orthorhombic VSr₂O₄Br (space group Pbcm, #57); ML-r2SCAN meta-GGA; electronic part of the relative permittivity at the r²SCAN level: 3.31
tetragonal Au₄Sn₂In₂MnLiNa₄ (space group P4/mmm, #123); ML-r2SCAN meta-GGA; predicted E_g: 0.00 eV
Li2SnBr6 (space group R-3); ML-r²SCAN+rVV10; ΔE_f: -1.21 eV atom⁻¹
orthorhombic Sr-Ni-Ir compound Sr₂Ni₂Ir (space group Immm, #71), neutral vacant Ir site (Va(Ir)), under iridium-rich conditions; ML-r2SCAN meta-GGA; formation energy: 1.55 eV
a-Zr–Zn–In–Si–O (16.7 at.% Zr, 14.4 at.% Zn, 4.7 at.% In, 3.1 at.% Si and 61.1 at.% O); ML-r²SCAN+rVV10 (remark: a learned potential made the glass); material density: 5.42 g cm⁻³
K3NaSn3Se8 (space group P4/nbm), As on Se's site; an ML model of the study of a defect (r²SCAN+rVV10, against HSE06's band edges) (remark: further charges may be stable); ΔH_f of the defect at E_F = E_VBM + E_g/2 in its most favorable growth limit: 1.19 eV
ZnSe₁₋ₓTeₓ (x = 0.5625)/MgS₀.₆₂₅Se₀.₀₆₂₅Te₀.₃₁₂₅ heterostructure on MgS₀.₁₂₅Se₀.₈₇₅(001); ML-HSE06 with spin–orbit coupling (remark: this method failed a lab check); CBM of MgS₀.₆₂₅Se₀.₀₆₂₅Te₀.₃₁₂₅ relative to ZnSe₀.₄₃₇₅Te₀.₅₆₂₅: 0.25 eV
amorphous La69Ti22As9 oxide; ML-r2SCAN meta-GGA (remark: a learned potential made the glass); predicted energy gap including band tails: 3.66 eV
triclinic MoOSeCl₇ (space group P1̄, #2); ML-r²SCAN+U; m_h*: 13.0 m_e
a-Al₂O₃ with a Lu₃Fe metal gate; ML-r2SCAN meta-GGA (remark: a learned potential made the glass; this method failed a lab check); effective work function of the metal on the dielectric: 3.37 eV
rhombohedral CaSiB₂O₆ (space group R3̄, #148), N at the O position (N(O)); ML-DD-RSH-CAM (remark: further charges may be stable); (0/-1) defect level above the top of the valence band: 5.24 eV
cubic Mg₂CaMoO₆ (magnesium calcium molybdenum oxide) (space group Fm3̄m, #225), (110) facet, from the bulk band edges; ML-HSE06 hybrid DFT; ionization potential (IP): 7.52 eV
a-SiC:H (13 at.% Si, 71 at.% C and 16 at.% H, density 2.151 g/cm³); ML-r²SCAN+rVV10 (remark: a learned potential made the glass); Young's modulus E: 176 GPa
monoclinic La₄Te₃SeBrCl₃ (space group Pm, #6); ML-HSE06 hybrid DFT; predicted E_g: 1.75 eV
Ce(001) on LiYF4(101) (scheelite structure); ML-r²SCAN+rVV10 with HSE06 band edges; φ_Bn: 2.56 eV
La3AuGeS7 (space group P-1); ML-HSE06 hybrid DFT; high-frequency dielectric constant ε_∞: 6.42
SrTiO₃/CaHfO₃ heterostructure on KTa₀.₅Nb₀.₅O₃(001); an ML model of a dielectric-dependent hybrid with spin–orbit coupling (remark: this method failed a lab check); VBM of SrTiO₃ relative to CaHfO₃: 0.74 eV
a-Al₂O₃ with a SrLa metal gate; ML-r2SCAN meta-GGA (remark: a learned potential made the glass); unrelaxed work of separation: 2.73 J m⁻²
Ra2ThBe4Si2O12 (space group P1); ML-r²SCAN, quasi-harmonic to first order; mean linear thermal expansion coefficient at 300 K from r2SCAN: 8.1 ×10⁻⁶ K⁻¹
SrGa4O7 (space group C2/c), (11-1) surface; an ML model of the study of adsorption in HSE06 (starting from r²SCAN's structures); energy of adsorption of OH from the Heyd–Scuseria–Ernzerhof (HSE06) functional: 1.19 eV
BaₓSr₁₋ₓTiO₃ (x = 0.5)/YInO₃ heterostructure on PbZrO₃(001); an ML model of a dielectric-dependent hybrid with spin–orbit coupling (remark: this method failed a lab check); VBM of Ba₀.₅Sr₀.₅TiO₃ relative to YInO₃: 0.43 eV
ML GeSe on a Re(101̄0) electrode; ML-r²SCAN+rVV10; unrelaxed work of separation W_sep: 3.87 J m⁻²
a-Si–Al–Y–O–N (32.5 at.% Si, 2.2 at.% Al, 2.2 at.% Y, 46.1 at.% O and 17 at.% N); ML-r2SCAN meta-GGA (remark: a learned potential made the glass); formation energy per atom (ΔE_f): -2.38 eV atom⁻¹
TiNi/GaN(101̄0) contact; ML-r²SCAN with HSE06 band edges (remark: this method failed a lab check); φ_Bn: 0.59 eV